a-Si24.9Al9.5Sc2.2O55.8N7.6 / ML-DFT-r2SCAN (remark: a learned potential made the glass) / energy of formation -2.7 eV per atom
tetragonal Ag2In2Se5Zn (space group I-42d) / ML-DFT-r2SCAN / modulus of elasticity in shear 16 GPa
NbCo2Ga deposited on Si(111), with interfacial Ga / ML-r2SCAN with HSE06 band edges (remark: this method failed a lab check) / electron Schottky barrier 0.5 eV
amorphous Y36La34W30 oxide / ML-r2SCAN with HSE06's shift (remark: a learned potential made the glass; this method failed a lab check) / predicted Tauc gap energy ET 4.4 eV
monoclinic AgGa3Hf2 (space group Cm) / ML-DFT-r2SCAN / ΔHf -0.4 eV per atom
Li3MoO4 (space group Pmmn) / ML-r2SCAN+U / modulus of elasticity in shear 52 GPa
Al3Sc(111)–Y2O3(110) interface / ML-r2SCAN+rVV10 (remark: this method failed a lab check) / work of separation (WoS) 1.2 J m-2
orthorhombic Al4B3GaO16Zn4 (space group Cmcm) / ML-DFT-r2SCAN / static relative permittivity 9
hexagonal Li2NiSi (space group P6_3/mmc) / ML-DFT-r2SCAN / bulk modulus B 66 GPa
AlPoI (space group P21/c) / ML-rev-vdW-DF2 / ΔHf -0.4 eV per atom
rhombohedral O3TeZn (space group R-3) / ML-r2SCAN+rVV10 / isotopically pure average lattice thermal conductivity at 300 K (r2SCAN, BTE) 3 W m-1 K-1
Ti5Al3N (space group P63/mcm), (21-30) surface / ML-DFT-r2SCAN / vacuum work function 4.5 eV
trigonal AlIrZn(0001) surface (space group P-3m1) / ML-DFT-r2SCAN / vacuum work function 4.4 eV
orthorhombic GdScO3(001)/tetragonal CuGaSe2(110) / ML-r2SCAN+rVV10 with HSE06 band edges (remark: 4f levels left out) / VBO (GdScO3 relative to CuGaSe2) -2.2 eV
cubic RbF(100)/orthorhombic Bi2TeO6(010) / ML-r2SCAN+rVV10 (remark: this method failed a lab check) / work of interfacial separation 0.7 J m-2
orthorhombic CsS(011)/rhombohedral CuGaO2(01-12) / ML-r2SCAN+rVV10 with HSE06 band edges / VBO (CsS relative to CuGaO2) 1.2 eV
orthorhombic AsGa3Se3 (space group Pmm2), Se_As defect / ML-DFT-HSE06 (remark: further charges may be stable) / ε(0/−1) − Ev 1.4 eV
amorphous gallium-antimony-selenium (32 at.% Ga, 21 at.% Sb and 47 at.% Se) / ML-r2SCAN+rVV10 (remark: a learned potential made the glass) / mass density 5.1 g/cm³
CaZrSiO5 (space group P-1), Si on Zr's site / ML-DFT-HSE06 (remark: further charges may be stable) / ε(+1/0) − Ev 1.4 eV
wurtzite-stannite Cu2GeMnS4(010) surface / ML-r2SCAN+rVV10 / valence band maximum below the vacuum level 5.3 eV
monoclinic I3SV (space group C2/c) / ML-r2SCAN+rVV10 / effective mass of holes 2.8 m₀
Nb3Ni/a-HfO2 / ML-DFT-r2SCAN (remark: a learned potential made the glass; this method failed a lab check) / effective gate work function φm,eff 3.8 eV
C17H14AgClN2O5 (space group P21/m) / ML-r2SCAN+rVV10 / conduction-band effective mass 5 m₀
largely disordered Hf3Mn on amorphous Al2O3 with 4.5 O/nm² between them / ML-DFT-r2SCAN (remark: a learned potential made the glass) / work of separation with slabs frozen at the interface geometry 3.3 J m-2